| Compound | Symmetry | Case | Method | Remark | Result |
|---|---|---|---|---|---|
| P21/m HfSe3(001) on I-42d CuAlTe2(001), fit 3 | - | - | ML-r2SCAN+rVV10 with HSE06 band edges | - | Ev(HfSe3) - Ev(CuAlTe2) 0.41 eV |
| Fm-3m HgF2(100) on Fm-3m BaF2(110) | - | - | ML-r2SCAN+rVV10 | this method failed a lab check | separation work 0.76 J/m² |
| MgC2O2P2H10Cl2 | P-1 | - | ML-r2SCAN+rVV10 and HSE06 | - | total (electronic + ionic) dielectric constant 4.12 |
| GaSb(001) contacted by TiC | - | - | ML-r2SCAN with HSE06 band edges | this method failed a lab check | Ec − EF at the interface 0.27 eV |
| Ta3Mo2B2 | Cmmm | - | ML-DFT-r2SCAN | - | shear elastic modulus 158 GPa |
| CaInF5 | C2/c | magnesium on the calcium site | ML-DFT-HSE06 | further charges may be stable | acceptor ionization energy (0/1-) 6.66 eV |
| Mg4Cd8Te3Se9 | P4mm | - | ML-DFT-r2SCAN | - | electronic dielectric permittivity εel (r2SCAN meta-GGA) 5.69 |
| Sc3Ni11Si4 | P6_3/mmc | - | ML-DFT-r2SCAN | - | predicted E_gap 0.00 eV |
| MgZrTiSnO6 | R3m | - | ML-DFT-HSE06 | - | predicted E_gap 3.12 eV |
| MnCuGa | Imma | (211) surface | ML-DFT-r2SCAN | - | E_vac − EF 4.38 eV |
| Mg2V10SiB6W5 | P-62m | - | ML-DFT-r2SCAN | - | shear elastic modulus 115 GPa |
| La3AgN | Pnma | - | ML-DFT-r2SCAN | - | electron-phonon resistivity at 300 K 143 μΩ·cm |